Estimated by a model fitted to DFT

Calculations on substitutional Sb on the Ge site next to the Li_i defect in rutile GeO2 [P42/mnm] with estimated HSE06 (remark: shallow levels aren't counted) yield a ε(+2/0) referenced to the valence band edge of 3.65 eV.